Machine-learning estimates, not calculations

Q: What does ML-HSE06 give for a vacant O site and one Cu atom in place of a host Mg atom side by side in B1 MgO?
A: The fixed-charge binding energy (q = +2) is 0.63 eV.